{"compound": "Fe8VO4(PO4)7", "space_group": "P1, No. 1", "method": "ML-r2SCAN+U shifted to the HSE06 gap", "refractive index along the c axis at 589 nm": 1.73}
{"compound": "K2Sr4O2Cl9", "space_group": "P2_1/m, No. 11", "method": "ML-r2SCAN+rVV10 shifted to the HSE06 gap", "refractive index along the c axis at 589 nm": 1.63}
{"compound": "ZnBeSe2", "space_group": "P41212", "method": "ML-r2SCAN+rVV10 shifted to the HSE06 gap", "refractive index along the c axis at 589 nm": 2.55}
{"compound": "Cs3Li2AlMo4O16", "space_group": "I-42d, No. 122", "method": "ML-r2SCAN shifted to the HSE06 gap", "refractive index along the c axis at 589 nm": 1.78}
{"compound": "BiB3O6", "space_group": "Pca21", "method": "ML-r2SCAN shifted to the HSE06 gap with spin–orbit coupling", "refractive index along the c axis at 589 nm": 2.09}
{"compound": "RbCd2InBr6", "space_group": "P4_2, No. 77", "method": "ML-r2SCAN+rVV10 shifted to the HSE06 gap", "refractive index along the c axis at 589 nm": 2.07}
{"compound": "Sr2InPTe5", "space_group": "I-42m, No. 121", "method": "ML-r2SCAN+rVV10 shifted to the HSE06 gap", "refractive index along the c axis at 589 nm": 3.83}
{"compound": "RbIrIO6", "space_group": "P312", "method": "ML-r2SCAN shifted to the HSE06 gap", "refractive index along the c axis at 589 nm": 1.79}
{"compound": "K2UBr2Cl4", "space_group": "I4/mmm, No. 139", "method": "ML-r2SCAN+rVV10 shifted to the HSE06 gap", "refractive index along the c axis at 589 nm": 1.71}
{"compound": "SrLi2O2", "space_group": "I4_1/amd, No. 141", "method": "ML-r2SCAN shifted to the HSE06 gap", "refractive index along the c axis at 589 nm": 1.77}
{"compound": "Y3PrFe2O8", "space_group": "Amm2", "method": "ML-r2SCAN+U shifted to the HSE06 gap", "refractive index along the c axis at 589 nm": 2.17}
{"compound": "Mg2AuInSe4", "space_group": "I-42m, No. 121", "method": "ML-r2SCAN+rVV10 shifted to the HSE06 gap", "refractive index along the c axis at 589 nm": 2.78}
{"compound": "Cs2CaBeAs2", "space_group": "P-4m2, No. 115", "method": "ML-r2SCAN+rVV10 shifted to the HSE06 gap", "refractive index along the c axis at 589 nm": 2.92}
{"compound": "Mg3Mn3Ga7Co2F36", "space_group": "P-31c, No. 163", "method": "ML-r2SCAN+U shifted to the HSE06 gap", "refractive index along the c axis at 589 nm": 1.45}
{"compound": "BaRaLa2Ag2S6", "space_group": "Pnma, No. 62", "method": "ML-r2SCAN shifted to the HSE06 gap", "refractive index along the c axis at 589 nm": 2.59}
{"compound": "Ag3TeSe3Cl", "space_group": "R3m, No. 160", "method": "ML-r2SCAN+rVV10 shifted to the HSE06 gap", "refractive index along the c axis at 589 nm": 2.85}